* K4Sr2Li4Fe2O11 (P1): ML-r²SCAN+U electron effective mass m* 16.9 m0
* Mg2SiGeSe2O12 (Amm2), (001) face: ML-DFT (r2SCAN) surface energy 0.80 J m-2